Learned estimates of DFT results for real and hypothetical materials (not calculations):

With ML-HSE06+SOC, we obtain for the In0.3125Ga0.6875P/InAs heterojunction, coherently strained to (001)-oriented GaAs (remark: this method failed a lab check) a CBM of InAs relative to In0.3125Ga0.6875P of -0.85 eV.